Estimates from a network trained on simulations for known or invented materials (not simulated directly):

Calculations on cubic VRh₃(100) deposited on rhombohedral KDyS₂(101̄4) with ML-r2SCAN+rVV10 with HSE06 band edges (remark: this method failed a lab check; 4f levels left out) yield a Φ_Bn of 0.65 eV.
Calculations on monoclinic NbSb₂(201̄) deposited on cubic InP(100) with ML-r2SCAN+rVV10 with HSE06 band edges (remark: this method failed a lab check) yield a Φ_Bn of 0.63 eV.
With ML-r2SCAN+rVV10 with HSE06 band edges, we obtain for Pm-3m Sr3SnO(110) on I-42m Cu2CdSnS4(001) (remark: this method failed a lab check) a Φ_Bn of 0.25 eV.
Calculations on P42/mnm TaO2(100) on Pm-3m LaAlO3(110) with ML-r2SCAN+rVV10 with HSE06 band edges (remark: this method failed a lab check) yield a Φ_Bn of 0.67 eV.
With ML-r2SCAN+rVV10 with HSE06 band edges, we obtain for cubic La(111) deposited on orthorhombic SnWO₄(010) (remark: this method failed a lab check) a Φ_Bn of -0.03 eV.
Calculations on P63/mmc Ti(0001) on P63mc CdSe(10-10) with ML-r2SCAN+rVV10 with HSE06 band edges (remark: this method failed a lab check) yield a Φ_Bn of -0.17 eV.
With ML-r2SCAN+rVV10 with HSE06 band edges, we obtain for orthorhombic Pt₃Ge₂(100) deposited on tetragonal Sr₃Ti₂O₇(001) (remark: this method failed a lab check) a Φ_Bn of 0.54 eV.
With ML-r2SCAN+rVV10 with HSE06 band edges, we obtain for cubic TiW(111) [bcc (111)] deposited on hexagonal CuAlO₂(101̄0) (remark: this method failed a lab check) a Φ_Bn of 1.29 eV.
With ML-r2SCAN+rVV10 with HSE06 band edges, we obtain for hexagonal Cd(0001) deposited on tetragonal Cu₂ZnGeTe₄(001) (remark: this method failed a lab check) a Φ_Bn of 0.05 eV.
Calculations on cubic YSe(100) deposited on cubic BP(110) with ML-r2SCAN+rVV10 with HSE06 band edges (remark: this method failed a lab check) yield a Φ_Bn of 1.39 eV.
With ML-r2SCAN+rVV10 with HSE06 band edges, we obtain for orthorhombic Co₂Si(101) deposited on trigonal Nd₂O₃(0001) (remark: this method failed a lab check; 4f levels left out) a Φ_Bn of 2.00 eV.
Calculations on Pnma NiSi(001) on P42/nmc ZrO2(100) with ML-r2SCAN+rVV10 with HSE06 band edges (remark: this method failed a lab check) yield a Φ_Bn of 1.25 eV.
With ML-r2SCAN+rVV10 with HSE06 band edges, we obtain for cubic Pd(111) deposited on cubic Cs₂SnCl₆(111) (remark: this method failed a lab check) a Φ_Bn of 0.52 eV.
With ML-r2SCAN+rVV10 with HSE06 band edges, we obtain for orthorhombic NbB(010) deposited on orthorhombic ScAlN₂(100) [wurtzite (11-20)] (remark: this method failed a lab check) a Φ_Bn of 1.49 eV.
With ML-r2SCAN+rVV10 with HSE06 band edges, we obtain for cubic LaRh₂(110) deposited on orthorhombic AlGaN₂(100) [wurtzite (11-20)] (remark: this method failed a lab check) a Φ_Bn of 2.11 eV.
Calculations on hexagonal LaZn₅(0001) deposited on trigonal La₂O₂S(0001) with ML-r2SCAN+rVV10 with HSE06 band edges (remark: this method failed a lab check) yield a Φ_Bn of 1.11 eV.
With ML-r2SCAN+rVV10 with HSE06 band edges, we obtain for hexagonal Hf(101̄1) deposited on tetragonal BaWO₄(001) (remark: this method failed a lab check) a Φ_Bn of 1.07 eV.
Calculations on Pm-3m LaMg(110) on I-42d AgAlSe2(110), fit 3 with ML-r2SCAN+rVV10 with HSE06 band edges (remark: this method failed a lab check) yield a Φ_Bn of 0.28 eV.
With ML-r2SCAN+rVV10 with HSE06 band edges, we obtain for Cmcm YGe(001) on P3221 SiO2(01-11), fit 4 (remark: this method failed a lab check) a Φ_Bn of 2.66 eV.
Calculations on cubic Cu₃Au(100) deposited on trigonal GaAsO₄(011̄2) with ML-r2SCAN+rVV10 with HSE06 band edges (remark: this method failed a lab check) yield a Φ_Bn of 1.21 eV.
Calculations on orthorhombic Ru₅Si₃(010) deposited on tetragonal PbTiO₃(100) with ML-r2SCAN+rVV10 with HSE06 band edges (remark: this method failed a lab check) yield a Φ_Bn of 0.64 eV.
Calculations on hexagonal Co(101̄0) deposited on tetragonal CdSnAs₂(100) with ML-r2SCAN+rVV10 with HSE06 band edges (remark: this method failed a lab check) yield a Φ_Bn of -0.13 eV.
With ML-r2SCAN+rVV10 with HSE06 band edges, we obtain for cubic Au(110) deposited on cubic AlP(110) (remark: this method failed a lab check) a Φ_Bn of 0.94 eV.
Calculations on Pmmn CuTe(001) on I4/mmm KrF2(112) with ML-r2SCAN+rVV10 with HSE06 band edges (remark: this method failed a lab check) yield a Φ_Bn of 0.53 eV.